Surrogate-model predictions for materials that may not exist (not calculations):

* film of YIn3 on c-BN(001): ML-r2SCAN with HSE06 band edges (remark: this method failed a lab check) Schottky barrier Φn 3.18 eV
* film of CuGa2 on GaP(001): ML-r2SCAN with HSE06 band edges (remark: this method failed a lab check) Schottky barrier Φn 1.31 eV
* film of LaZn4 on InAlAs2(110): ML-r2SCAN with HSE06 band edges (remark: this method failed a lab check) Schottky barrier Φn 0.39 eV
* film of CoSi on BP(001): ML-r2SCAN with HSE06 band edges (remark: this method failed a lab check) Schottky barrier Φn 1.30 eV
* film of WN on Si(111): ML-r2SCAN with HSE06 band edges (remark: this method failed a lab check) Schottky barrier Φn 0.32 eV
* film of NbPt2 on AlN(000-1): ML-r2SCAN with HSE06 band edges (remark: this method failed a lab check) Schottky barrier Φn 2.72 eV
* film of ZrGa2 on β-Ga2O3(-201): ML-r2SCAN with HSE06 band edges (remark: this method failed a lab check) Schottky barrier Φn -0.20 eV
* film of ScRh on AlN(10-10): ML-r2SCAN with HSE06 band edges (remark: this method failed a lab check) Schottky barrier Φn 2.48 eV
* film of RhIn on O-terminated diamond(001): ML-r2SCAN with HSE06 band edges (remark: this method failed a lab check) Schottky barrier Φn 3.30 eV
* LaRh3 on Ge(110): ML-r2SCAN with HSE06 band edges (remark: this method failed a lab check) Schottky barrier Φn 0.64 eV
* film of Ti2Pd on InAlAs2(110): ML-r2SCAN with HSE06 band edges (remark: this method failed a lab check) Schottky barrier Φn 0.38 eV
* film of LaSn3 on 4H-SiC(000-1): ML-r2SCAN with HSE06 band edges (remark: this method failed a lab check) Schottky barrier Φn 2.49 eV